# Surrogate-model predictions for known or invented materials

[ML-DFT-r2SCAN] La2ScGaO6 (R-3): predicted energy gap = 4.9 eV
[ML-r2SCAN+rVV10 with HSE06 band edges] P63/mmc WB2(10-12)/I41/amd HfSiO4(100) (remark: this method failed a lab check): electron injection barrier = 2.7 eV
[ML-r2SCAN+rVV10 with HSE06 band edges] Y(0001) on Ca-ended CaSnO3(010) (orthorhombic perovskite structure): electron injection barrier = -0.1 eV
[ML-r2SCAN on a learned potential's paths] BaBeO2 (#64), Ba vacancy hopping, ion charge: 2, path: the easiest: diffusion energy barrier = 1.6 eV
[ML-r2SCAN with HSE06's shift] a-Zr42Ga9Sb36P13 (remark: a learned potential made the glass; this method failed a lab check): predicted Eg (Tauc) = 1.9 eV
[ML-DFT-r2SCAN] Ba2TiNi3Pt2O10 (#164): CBM effective mass = 2.6 m₀
[ML-r2SCAN+rVV10] amorphous Ti31P30Zr20La19 oxide (remark: a learned potential made the glass): mass density ρm = 4.3 g/cm³
[ML-DFT-r2SCAN] Ag (Fm-3m), dilute Cu solute: dissolution energy from the elemental solute = 0.4 eV